# Approximate values from a learned model (not simulated directly)

ML-r2SCAN run on IrSiTe in P21/c, (111) surface, from the bulk band edges finished: ionization potential = 5.22 eV
ML-r2SCAN run on V3Sc–a-HfO2 interface (remark: a learned potential made the glass) finished: unrelaxed work of separation = 3.93 J/m²
ML-HSE06 with spin–orbit coupling run on ZnSe/InSb on GaP(001) (remark: this method failed a lab check) finished: electron barrier from the first layer into the second = -0.73 eV
an ML model of a learned potential run on non-crystalline 63.9SiO2·19Y2O3·17La2O3 finished: density = 4.31 g/cm³
ML-r2SCAN run on NbMn2Pt3 in P4/mmm finished: shear modulus = 100 GPa
ML-r2SCAN run on YThO2N in Pm-3m finished: static dielectric constant = 58.6
ML-PBEsol run on YInBi2 in P21/m finished: estimated band gap = 0.00 eV
ML-r2SCAN with HSE06 band edges run on Sc4C3 in I-43d, Mg on Sc's site (remark: further charges may be stable) finished: transition level above valence band (0/-1) = 0.00 eV